compound  symmetry  case  theory  ionization potential (IP) [eV]
Nb2WMo2O14  R-3m  (0001) surface  ML-r2SCAN+rVV10  8.9